compound	symmetry	system	theory	work function [eV]
(001)-oriented Mn2RuSc2 surface	#139	-	ML-r²SCAN+rVV10	3.14
MoB	Cmcm	(010) surface	ML-DFT (r2SCAN)	4.53